# Properties predicted by machine learning

compound & space group & case & functional & remark & result \\
\hline
non-crystalline As$_{45}$Sb$_{24}$Se$_{31}$ & - & - & ML-r2SCAN+rVV10 & a learned potential made the glass & density 5.10 g/cc \\
fcc In & - & Ni in dilute solid solution & ML-r²SCAN & - & ΔH$_{sol}$ (elemental solute reference) 0.85 eV \\
non-crystalline Sb$_{23}$Ge$_{8}$Te$_{69}$ & - & - & ML-r2SCAN+rVV10 & a learned potential made the glass & E$_{form}$ 0.04 eV per atom \\
Ba2Ca3Mg3 & Immm & - & ML-r²SCAN & - & predicted band gap E$_{g}$ 0.00 eV \\